Surrogate-model predictions

1. I4/mmm Pt2Si(112) on Cmcm ScGe(111): estimated r²SCAN+rVV10 work of separation per unit area 2.5 J/m^2
2. Ni3Si (111) [Pm-3m] on top of NbGe2 (0001) [P6222]: estimated r²SCAN+rVV10 work of separation per unit area 4.2 J/m^2
3. Nb3Ge (110) [Pm-3n] on top of Sr2SnS4 (100) [Ama2]: estimated r²SCAN+rVV10 (remark: this method failed a lab check: work of separation) work of separation per unit area 2.6 J/m^2
4. Fd-3m SrPd2(100) on Pmc21 AlInN2(100) [wurtzite (11-20)]: estimated r²SCAN+rVV10 (remark: this method failed a lab check: work of separation) work of separation per unit area 2.2 J/m^2
5. WC-ended W2C (110) covered by Rh (001): estimated r²SCAN+rVV10 (remark: this method has passed no lab check, and failed one on pairs that react) interface separation energy 5.2 J/m^2
6. Ti (0001) [P63/mmc] on top of Y5Ge3 (0001) [P63/mcm]: estimated r²SCAN+rVV10 work of separation per unit area 2.9 J/m^2
7. Zr (0001) [P63/mmc] on top of B13C2 (0001) [R-3m]: estimated r²SCAN+rVV10 work of separation per unit area 5 J/m^2
8. CoSi2 (110) [Fm-3m] on top of K3Sb (0001) [P63/mmc]: estimated r²SCAN+rVV10 (remark: this method failed a lab check: work of separation) work of separation per unit area 0.9 J/m^2
9. PaN (111) [Fm-3m] on top of Nb (100) [Im-3m]: estimated r²SCAN+rVV10 work of separation per unit area 3.8 J/m^2
10. NiTiO3 (0001) [R-3] on top of SrGeTeO6 (0001) [P312]: estimated r²SCAN+rVV10 work of separation per unit area 1.6 J/m^2
11. Nb5Se4 (110) [I4/m] on top of ScSe (100) [Fm-3m]: estimated r²SCAN+rVV10 work of separation per unit area 0.7 J/m^2
12. InTe (111) [Fm-3m] on top of NbP (101) [I41md]: estimated r²SCAN+rVV10 work of separation per unit area 1.4 J/m^2
13. LaH2 (110) [Fm-3m] on top of TiNiSn (110) [F-43m]: estimated r²SCAN+rVV10 (remark: this method failed a lab check: work of separation) work of separation per unit area 2.4 J/m^2
14. ZrGe2 (010) [Cmcm] on top of Cu6Sn5 (001) [C2/c]: estimated r²SCAN+rVV10 work of separation per unit area 2.2 J/m^2
15. P63/mmc La(0001) on Fdd2 Ba3P4(010): estimated r²SCAN+rVV10 (remark: this method failed a lab check: work of separation) work of separation per unit area 1.4 J/m^2
16. Ta2Ni (110) [I4/mcm] on top of NbPd3 (112) [I4/mmm]: estimated r²SCAN+rVV10 work of separation per unit area 4.7 J/m^2
17. Mg (10-10) [P63/mmc] on top of Nb3Ge (100) [Pm-3n]: estimated r²SCAN+rVV10 work of separation per unit area 2.5 J/m^2
18. BAsO4 (100) [I-4] on top of PtS (110) [P42/mmc]: estimated r²SCAN+rVV10 work of separation per unit area 0.4 J/m^2
19. P63/mmc MoSe2(0001) on P63/mmc MoS2(0001): estimated r²SCAN+rVV10 work of separation per unit area 0.4 J/m^2
20. P4/mmm FePt(100) on Pnma NiSi(111): estimated r²SCAN+rVV10 work of separation per unit area 4.5 J/m^2
21. BaTiO3 (110) [P4mm] on top of Mg2NF (101) [I41/amd]: estimated r²SCAN+rVV10 work of separation per unit area 1.1 J/m^2
22. TiTe2 (0001) [P-3m1] on top of Ti3B4 (001) [Immm]: estimated r²SCAN+rVV10 work of separation per unit area 1.7 J/m^2
23. Sc2C (0001) [P-3m1] on top of NbRu (110) [P4/mmm]: estimated r²SCAN+rVV10 work of separation per unit area 3.5 J/m^2
24. LaPd3 (100) [Pm-3m] on top of BaTiO3 (110) [P4mm]: estimated r²SCAN+rVV10 (remark: this method failed a lab check: work of separation) work of separation per unit area 1.3 J/m^2